Task: estimate the ML-r2SCAN+rVV10 result for the (10-14) face of Fr-K-Ag-Bi compound FrK2Ag3Bi2 in R-3m, rhombohedral.
Answer: ionization potential 3.1 eV

Task: estimate the ML-r2SCAN meta-GGA result for As16 Ba8 Bi1 Sb1(100) in Pbcn, orthorhombic.
Answer: ionization potential 3.6 eV

Q: What does ML-r2SCAN meta-GGA give for cesium magnesium chloride(10-10) in P63/mmc, hexagonal?
A: The ionization potential is 6.5 eV.

Q: What does ML-r2SCAN+rVV10 give for the (10-10) face of AuRhSe2 (gold rhodium selenide) in P63/mmc, hexagonal?
A: The ionization potential is 5.4 eV.

Q: What does ML-r2SCAN+rVV10 give for Bi2 Ge1 Hf2 In1 K1 Te3(101) in Cm, monoclinic?
A: The ionization potential is 4.3 eV.

Task: estimate the ML-r2SCAN meta-GGA result for the (001) face of AgSrVO4 (silver strontium vanadium oxide) in P21/c, monoclinic.
Answer: ionization potential 5.9 eV

Q: What does ML-r2SCAN+rVV10 give for dibarium trisilicate(31-1) in C2/m, monoclinic?
A: The ionization potential is 5.7 eV.

Task: estimate the ML-r2SCAN+rVV10 result for P2 S7 Tl2 Y1(11-2) in P-1, triclinic.
Answer: ionization potential 5.9 eV